A fitted model's guesses for real and hypothetical materials:

1. amorphous germanium-silicon-selenium (45 at.% Ge, 24 at.% Si and 31 at.% Se): ML-r2SCAN+rVV10 (remark: a learned potential made the glass) gravimetric density 4.33 g/cm^3